Calculated results with some random noise added

crystal & symmetry & system & functional & remark & transition level above valence band (-3/-4) [eV] \\
\hline
monoclinic HfO2 & P21/c & Si on Hf's site next to Ti on Hf's site & approximate HSE06 & some electrons of Si_Hf–Ti_Hf(-3) may be the host's own; Si_Hf–Ti_Hf(-4) may not be converged & 5.61 \\